formula  space group  case  method  remark  result
rhombohedral LuTa2N2  R-3m, no. 166  neutral V_N, μ_N at the N-rich limit  ML-DFT-r2SCAN  -  formation energy E_f 3.53 eV
orthorhombic YInN2(100) surface  Pmma, no. 51  -  ML-DFT-r2SCAN  -  IP 4.14 eV
R-3m PtCoO2(0001) on P-3m1 ZrSe2(0001)  -  -  ML-r2SCAN+rVV10 with HSE06 band edges  this method failed a lab check  n-type SBH 0.12 eV
cubic PbSe(110) with an orthorhombic BiVO4(010) overlayer  -  -  ML-r2SCAN+rVV10  this method failed a lab check  work of separation per unit area 0.42 J m⁻²
hexagonal LaPd2  P-62m, no. 189  -  ML-PBEsol + SOC  -  electrical resistivity at 300 K 35.7 μΩ-cm
orthorhombic InC2N3(110) surface  Cmcm, no. 63  -  ML-r2SCAN+rVV10  -  IP 6.12 eV
R-3m PtCoO2(11-20) on P212121 BaSiO3(001)  -  -  ML-r2SCAN+rVV10 with HSE06 band edges  this method failed a lab check  n-type SBH 2.91 eV
K0.5Ag0.5Nb0.75Sb0.25O3–K0.5Ag0.5TaO3 heterointerface, pseudomorphic on SrTiO3(001)  -  -  an ML model of a dielectric-dependent hybrid + SOC  this method failed a lab check  VBO (K0.5Ag0.5Nb0.75Sb0.25O3 − K0.5Ag0.5TaO3) -0.03 eV
P63/mmc Pt2Si3(0001) on Cmmm BiTi8O7(010)  -  -  ML-r2SCAN+rVV10  this method failed a lab check  work of separation per unit area 2.05 J m⁻²
a-As37Sb10Te43Se10  -  -  ML-r2SCAN+D3  a learned potential made the glass  predicted band gap excluding tail states 1.08 eV
In0.125Ga0.875As0.6875Sb0.3125–GaAs heterointerface, pseudomorphic on InP(001)  -  -  ML-HSE06 + SOC  this method failed a lab check  CBO (GaAs − In0.125Ga0.875As0.6875Sb0.3125) -0.02 eV
Pm-3m PbTiO3(110) on P63/mmc MoS2(0001)  -  -  ML-r2SCAN+rVV10  this method failed a lab check  work of separation per unit area 0.37 J m⁻²
BaTiO3/LaGa0.5Sc0.5O3 on Ba0.5Ca0.5Sn0.75Ti0.25O3(001)  -  -  an ML model of a dielectric-dependent hybrid + SOC  this method failed a lab check  CBO (LaGa0.5Sc0.5O3 − BaTiO3) 3.11 eV
a-As34Sb11Se36Te19  -  -  ML-DFT-HSE06  a learned potential made the glass  predicted band gap excluding tail states 1.73 eV
GeSn (Sn fraction 0.125)–In0.25Al0.1875Ga0.5625As0.5Sb0.5 heterointerface, pseudomorphic on In0.625Al0.375As(001)  -  -  ML-HSE06 + SOC  this method failed a lab check  CBO (In0.25Al0.1875Ga0.5625As0.5Sb0.5 − Ge0.875Sn0.125) 0.48 eV
K2CuAlAs2  Pc  -  ML-r2SCAN+rVV10  -  rigidity modulus 19.0 GPa
P-3m1 MgI2(0001) on Fd-3m Si(100)  -  -  ML-r2SCAN+rVV10 with HSE06 band edges  -  VBO (MgI2 − Si) -1.89 eV
tetragonal ScAlAs2  I-42d, no. 122  -  ML-r2SCAN+rVV10  -  orientation-averaged linear expansion coefficient α(300 K) 3.3 10⁻⁶/K
amorphous Cr69Hf24Si7 oxide  -  -  ML-r2SCAN with HSE06's shift  a learned potential made the glass; this method failed a lab check  predicted band gap energy by the Tauc method 3.86 eV
2L-V2CS2  -  -  ML-r2SCAN+rVV10  this method failed a lab check  separation energy per unit area 0.401 J m⁻²
cubic CdSe(100) with a cubic YPt3(100) overlayer  -  -  ML-r2SCAN+rVV10  this method failed a lab check  work of separation per unit area 2.21 J m⁻²
tetragonal ordered CuGa0.5Al0.5Se2  I-42m, no. 121  F_Se, under the most favorable growth conditions for the defect  ML-r2SCAN with HSE06 band edges  further charges may be stable  ΔHf (EF = E_VBM + Eg/2) 2.20 eV
AgCdGaSiP2S2  P-421m  -  ML-DFT-r2SCAN  -  ε∞ (r2SCAN) 7.55
tetragonal CaPdGe3  I4mm, no. 107  -  ML-DFT-r2SCAN  -  formation energy from the elements -0.49 eV/atom